# Approximate values from a learned model (not calculations)

When Np4Nb2O15 (space group R-3m, no. 166) is calculated with ML-r2SCAN+U, the ferromagnetic stabilization energy relative to the lowest competing magnetic order is 0 meV per magnetic atom.